Estimates for ideal, clean interfaces

According to ML-estimated r²SCAN+rVV10, B2 ErMg(111) with a CaCu5-type YCo5(11-21) overlayer has an interfacial work of separation of 3.32 J m⁻².
At the ML-estimated r²SCAN+rVV10 level, I4/m Ti5Te4(110) on R-3m PdCoO2(01-15) shows an interfacial work of separation of 2.57 J m⁻².
At the ML-estimated r²SCAN+rVV10 level, tetragonal Pt3Ge(101) with a tetragonal InBi(102) overlayer shows an interfacial work of separation of 1.73 J m⁻².
At the ML-estimated r²SCAN+rVV10 level, cubic Ca(100) with a tetragonal Hf3Ge(100) overlayer shows an interfacial work of separation of 1.9 J m⁻².
According to ML-estimated r²SCAN+rVV10, orthorhombic BaSi2O5(100) with a tetragonal MoSi2(101) overlayer (remark: this method failed a lab check: work of separation) has an interfacial work of separation of 0.33 J m⁻².
At the ML-estimated r²SCAN+rVV10 level, tetragonal Ba2PbO4(001) with a cubic SrZrO3(100) overlayer shows an interfacial work of separation of 2.57 J m⁻².
At the ML-estimated r²SCAN+rVV10 level, C2/m Ni3Sn4(20-1) on Fm-3m Al(100) shows an interfacial work of separation of 2.18 J m⁻².
According to ML-estimated r²SCAN+rVV10, the Ce(001)/ZrO2(100) (polar orthorhombic hafnia type) interface (remark: this method failed a lab check: a work of adhesion's change between two substrates) has an interfacial work of separation of 2.16 J m⁻².
According to ML-estimated r²SCAN+rVV10, fcc Cu(100) with an orthorhombic TiSi(210) overlayer has an interfacial work of separation of 3.15 J m⁻².
At the ML-estimated r²SCAN+rVV10 level, cubic Laves phase NdPt2(111) with a cubic Laves phase HfMo2(111) overlayer shows an interfacial work of separation of 5.02 J m⁻².
At the ML-estimated r²SCAN+rVV10 level, PbFCl-type LaSF(101) with a monoclinic Ni3Sn4(001) overlayer (remark: this method failed a lab check: work of separation) shows an interfacial work of separation of 0.87 J m⁻².
According to ML-estimated r²SCAN+rVV10, tetragonal CuAl2(211) with a hexagonal Pd2Ge(11-21) overlayer has an interfacial work of separation of 2.63 J m⁻².
At the ML-estimated r²SCAN+rVV10 level, the Nb(110)/rock salt-structured TaC(001) interface (remark: this method has passed no lab check, and failed one on pairs that react) shows an interfacial work of separation of 3.7 J m⁻².
At the ML-estimated r²SCAN+rVV10 level, hexagonal WC(11-20) with a face-centered cubic Ni(111) overlayer shows an interfacial work of separation of 4.31 J m⁻².
According to ML-estimated r²SCAN+rVV10, orthorhombic CuSbS2(001) with a tetragonal Ta2Ni(101) overlayer (remark: this method failed a lab check: work of separation) has an interfacial work of separation of 3.71 J m⁻².
According to ML-estimated r²SCAN+rVV10, P-3m1 MgCl2(0001) on Fdd2 PtF4(010) has an interfacial work of separation of 0.16 J m⁻².